tellurium trioxide (P6_3/m) | ML-r2SCAN+U | E_f: -0.95 eV atom⁻¹
Li3CaSi8B16Pt5 (Pmma) | ML-DFT-r2SCAN (remark: without LO-TO splitting) | highest phonon wavenumber at q = 0 (without LO–TO splitting): 987 1/cm